Mo2Cs6O7 [P21/c, no. 14] by ML-r2SCAN -> DOS effective mass m*_DOS (holes) 9.7 mₑ
GaYLa6Te2P4 [P-42m, no. 111] by ML-r2SCAN+rVV10 (remark: probably metallic, and in good metals electrons carry most of the heat) -> amorphous limit of the lattice thermal conductivity 0.576 W/m·K